Machine-learning estimates, not calculations

crystal & method & remark & interfacial work of separation [J m-2] \\
\hline
Pm(0001) on a ThNi₂(101̄0) substrate & surrogate r2SCAN+rVV10 & - & 3.4 \\
NiSi₂(111) on a SiTe₂(011̄1) substrate & surrogate r2SCAN+rVV10 & - & 0.9 \\
NiSi₂(111) on a ScAlCO(011̄2) substrate & surrogate r2SCAN+rVV10 & this method failed a lab check: work of separation & 1.2 \\
Cmcm BaPdS2(110) on I-42d CuAlSe2(101) & surrogate r2SCAN+rVV10 & - & 0.6 \\
Zr(0001) on fluorite-type BaF₂(111) & surrogate r2SCAN+rVV10 & this method failed a lab check: a work of adhesion's change between two substrates & 0.9 \\
I4/mmm Sr2TiO4(001) on Fm-3m Xe(100) & surrogate r2SCAN+rVV10 & - & 0.2 \\
Mg(0001) on FeSi-type RhSi(001) & surrogate r2SCAN+rVV10 & this method has passed no lab check, and failed one on pairs that react & 2.1 \\
Ni₃P(110) on a Ru₂B₃(101̄1) substrate & surrogate r2SCAN+rVV10 & - & 3.5 \\
Fm-3m ScN(100) on F-43m GaAs(110) & surrogate r2SCAN+rVV10 & - & 0.5 \\
Cu₃Al(021) on an AgBr(111) substrate & surrogate r2SCAN+rVV10 & this method failed a lab check: work of separation & 1.2 \\
Ir(111) on a Si(110) substrate & surrogate r2SCAN+rVV10 & this method failed a lab check: work of separation & 4.6 \\
ZrN(100) on a ThP(100) substrate & surrogate r2SCAN+rVV10 & - & 1.2 \\
P21/m Nb2Se3(10-1) on Fm-3m Co2MnGa(110) & surrogate r2SCAN+rVV10 & - & 1.4 \\
In(101) on FeB-type ZrSi(210) & surrogate r2SCAN+rVV10 & this method has passed no lab check, and failed one on pairs that react & 1.7 \\
CuSbS₂(001) on a RuAl₂(111) substrate & surrogate r2SCAN+rVV10 & - & 2 \\
NiSi(111) on a LaNi₂(110) substrate & surrogate r2SCAN+rVV10 & - & 3.6 \\